## AlAu2MgCa (#119)
ML-r²SCAN results
interconnect figure of merit ρλ: 11.6 ×10⁻¹⁶ Ω m²

## Au4LaCa (#119)
ML-r²SCAN results
interconnect figure of merit ρλ: 17.7 ×10⁻¹⁶ Ω m²

## La3YIrRh8 (Pmma)
ML-r²SCAN results
interconnect figure of merit ρλ: 16.6 ×10⁻¹⁶ Ω m²

## ScTi3Ru4 (Pmmm)
ML-r²SCAN results
interconnect figure of merit ρλ: 15.5 ×10⁻¹⁶ Ω m²

## Y2MgSi2 (P4/mbm)
ML-r²SCAN results
interconnect figure of merit ρλ: 34.7 ×10⁻¹⁶ Ω m²

## La3Sn3Al2 (Cmcm)
ML-r²SCAN results
interconnect figure of merit ρλ: 36.7 ×10⁻¹⁶ Ω m²

## Ge2Ir3Ga (#123)
ML-r²SCAN results
interconnect figure of merit ρλ: 11.2 ×10⁻¹⁶ Ω m²

## Ga6NiCu (#166)
ML-r²SCAN results
interconnect figure of merit ρλ: 10.4 ×10⁻¹⁶ Ω m²

## Zn3PdCr4 (#123)
ML-r²SCAN results
interconnect figure of merit ρλ: 20.6 ×10⁻¹⁶ Ω m²

## Hf5C4Pt (#12)
ML-r²SCAN results
interconnect figure of merit ρλ: 20.0 ×10⁻¹⁶ Ω m²

## Ca2Pt2Zn (Fdd2)
ML-r²SCAN results
interconnect figure of merit ρλ: 22.1 ×10⁻¹⁶ Ω m²

## Y2AgHfC (P3m1)
ML-r²SCAN results
interconnect figure of merit ρλ: 22.7 ×10⁻¹⁶ Ω m²

## Ti2AlNi2B2Rh9 (#71)
ML-r²SCAN results
interconnect figure of merit ρλ: 18.2 ×10⁻¹⁶ Ω m²

## Al4Cu2Y (#62)
ML-r²SCAN results
interconnect figure of merit ρλ: 21.7 ×10⁻¹⁶ Ω m²

## GaAlMgSi2 (#125)
ML-r²SCAN results
interconnect figure of merit ρλ: 17.6 ×10⁻¹⁶ Ω m²

## MgCu2Ca5 (#140)
ML-r²SCAN results
interconnect figure of merit ρλ: 20.2 ×10⁻¹⁶ Ω m²